A fitted model's guesses for materials that may not exist (not first-principles results).

Formula; Space group; System; Theory; Remark; Result
tetragonal Li2HfSiO5; P4/nmm; -; ML-HSE06; -; predicted energy band gap 6.41 eV
Ti2PtB3; R-3m; -; ML-r²SCAN; -; predicted energy band gap 0.00 eV
film of CuAu(101) on BN(0001) (layered boron nitride structure); -; -; ML-r2SCAN+rVV10; this method failed a lab check; work of separation W_sep 0.45 J/m^2
triclinic La8Mn4Fe3PO28; P-1; -; ML-r2SCAN+U; -; average electron effective mass 2.37 m₀
triclinic niobium aluminum indium oxide (Nb2AlInO8); P1; Pt(i) center; an ML model of the study of a defect (r2SCAN, against HSE06's band edges); further charges may be stable; defect formation energy at mid-gap under the most favorable growth conditions 2.72 eV
tetragonal Sr2SeS; P4_2/n; -; ML-r2SCAN+rVV10; without LO-TO splitting; ω_max(Γ) 225 1/cm
Fr14Li7Al8In4As19; P1; temperature: 300; ML-r²SCAN; -; isotopically pure average lattice thermal conductivity at 300 K (r2SCAN, BTE) 0.55 W/mK
monoclinic BaCo2SiO6; C2/c; at T = 300 K; ML-r²SCAN; -; monoisotopic lattice thermal conductivity 2.60 W/mK
rhombohedral Zr-Ti-Pt compound ZrTiPt2; R-3m; -; ML-r2SCAN+rVV10; -; G 70 GPa
amorphous Si0.78Al0.15Ti0.07O1.7N0.15; -; -; ML-r²SCAN; a learned potential made the glass; predicted E_g including tail states 2.76 eV
orthorhombic aluminum silicide (AlSi3); Imma; (121) facet; ML-r²SCAN; -; WF 4.62 eV
TaZn3Ge8; P6/mmm; -; ML-r²SCAN; -; enthalpy of formation 0.17 eV per atom
orthorhombic Ca7HfSn3WN4(010); Cmc2_1; -; ML-r²SCAN; -; surface energy γ 0.70 J/m^2
monoclinic GaH2F5; P2_1/m; -; ML-HSE06+D3; -; predicted energy band gap 8.74 eV
tetragonal silver indium gallium sulfide (Ag2InGaS4); I-4; Ti(Ga) center; ML-DD-RSH-CAM; further charges may be stable; (0/-) thermodynamic transition level above the valence band edge 2.25 eV
orthorhombic Cu2CdGeS4; Pmn2_1; V(Cd)⁰ center, cadmium chemical potential at its upper limit; ML-r²SCAN; -; defect formation energy 1.94 eV